Learned estimates of DFT results for known or invented materials (not simulated directly).

ML-r²SCAN+U shifted to the HSE06 gap gives monoclinic KMnFeCl2F4 (C2) a direct absorption coefficient at 589 nm of 0.0 per μm. ML-r²SCAN+rVV10 shifted to the HSE06 gap gives K3NaTl2Cl6 (C2) a direct absorption coefficient at 589 nm of 0.0 per μm. ML-r²SCAN shifted to the HSE06 gap gives trigonal CsIrPbH6 (P3m1) a direct absorption coefficient at 589 nm of 0.0 per μm. ML-r²SCAN shifted to the HSE06 gap gives CoInHfSe3 (P21/m) a direct absorption coefficient at 589 nm of 15.7 per μm. ML-r²SCAN shifted to the HSE06 gap predicts that MgBeSnS3 (P-1) has a direct absorption coefficient at 589 nm of 0.0 per μm. ML-r²SCAN+rVV10 shifted to the HSE06 gap gives Sr(H2PO2)2 (Ccce) a direct absorption coefficient at 589 nm of 0.0 per μm. ML-r²SCAN shifted to the HSE06 gap gives tetragonal CdSnS2 (I-42d) a direct absorption coefficient at 589 nm of 6.3 per μm. ML-r²SCAN+rVV10 shifted to the HSE06 gap predicts that triclinic Sn14H20O2Y (P1) has a direct absorption coefficient at 589 nm of 6.6 per μm. ML-r²SCAN+rVV10 shifted to the HSE06 gap predicts that triclinic C15H9BrMnN3O3 (P-1) has a direct absorption coefficient at 589 nm of 0.0 per μm. ML-r²SCAN+rVV10 shifted to the HSE06 gap gives triclinic FrCs2ICl2 (P-1) a direct absorption coefficient at 589 nm of 0.0 per μm. ML-r²SCAN shifted to the HSE06 gap gives hexagonal In2BAs3O12 (P6_3/m) a direct absorption coefficient at 589 nm of 0.0 per μm. ML-r²SCAN shifted to the HSE06 gap gives monoclinic Ca3Mo2N6 (P2_1/m) a direct absorption coefficient at 589 nm of 0.1 per μm. ML-r²SCAN shifted to the HSE06 gap predicts that trigonal K3RbPu2Te3O15 (P-3m1) has a direct absorption coefficient at 589 nm of 0.0 per μm. ML-r²SCAN+U shifted to the HSE06 gap predicts that Mg6Ti2O9 (C2/m) has a direct absorption coefficient at 589 nm of 0.1 per μm. ML-r²SCAN shifted to the HSE06 gap gives Mg5Ge2N6 (C2/c) a direct absorption coefficient at 589 nm of 0.0 per μm. ML-r²SCAN shifted to the HSE06 gap predicts that tetragonal Ba5Y8Mg4O21 (I4/m) has a direct absorption coefficient at 589 nm of 0.0 per μm. ML-r²SCAN+rVV10 shifted to the HSE06 gap predicts that Sb7RuBr12 (R-3) has a direct absorption coefficient at 589 nm of 3.0 per μm. ML-r²SCAN shifted to the HSE06 gap gives rhombohedral CsLiAl2H8 (R-3) a direct absorption coefficient at 589 nm of 0.0 per μm. ML-r²SCAN+rVV10 shifted to the HSE06 gap gives Tl2ThTe3 (Fddd) a direct absorption coefficient at 589 nm of 1.3 per μm. ML-r²SCAN+U shifted to the HSE06 gap predicts that orthorhombic Cr(NH3)F3 (Aem2) has a direct absorption coefficient at 589 nm of 0.0 per μm. ML-r²SCAN+rVV10 shifted to the HSE06 gap gives triclinic B2H10Al2Ge4N2O12 (P-1) a direct absorption coefficient at 589 nm of 0.0 per μm. ML-r²SCAN shifted to the HSE06 gap + spin-orbit coupling predicts that tetragonal Ti2Fe2GaSb (I-42d) has a direct absorption coefficient at 589 nm of 45.3 per μm. ML-r²SCAN shifted to the HSE06 gap + spin-orbit coupling gives PbNaIrI6 (P-31c) a direct absorption coefficient at 589 nm of 0.7 per μm. ML-r²SCAN shifted to the HSE06 gap predicts that tetragonal rubidium pertechnetate (RbTcO4) (I4_1/a) has a direct absorption coefficient at 589 nm of 0.0 per μm. ML-r²SCAN+rVV10 shifted to the HSE06 gap gives SrSe2 (C2/c) a direct absorption coefficient at 589 nm of 19.2 per μm. ML-r²SCAN shifted to the HSE06 gap gives monoclinic Ag8Hg4Te3PS16 (C2/c) a direct absorption coefficient at 589 nm of 10.5 per μm. ML-r²SCAN shifted to the HSE06 gap predicts that orthorhombic SrCuScSeS2 (Cmcm) has a direct absorption coefficient at 589 nm of 0.2 per μm. ML-r²SCAN+rVV10 shifted to the HSE06 gap gives triclinic BiGaS3 (P1) a direct absorption coefficient at 589 nm of 0.0 per μm. ML-r²SCAN shifted to the HSE06 gap + spin-orbit coupling gives orthorhombic Na2BiWO4(PO4) (Ibca) a direct absorption coefficient at 589 nm of 0.0 per μm. ML-r²SCAN+rVV10 shifted to the HSE06 gap predicts that tetragonal Ca2SnSiAs4 (I-4) has a direct absorption coefficient at 589 nm of 0.8 per μm. ML-r²SCAN+U shifted to the HSE06 gap predicts that orthorhombic NaNpO4 (Cmmm) has a direct absorption coefficient at 589 nm of 0.0 per μm. ML-r²SCAN shifted to the HSE06 gap gives monoclinic ordered Mg0.8Cd0.2S (C2/m) a direct absorption coefficient at 589 nm of 0.0 per μm.